If I recall correctly, HfIn₄C₄N has an ML-estimated Young's modulus E of 160 GPa.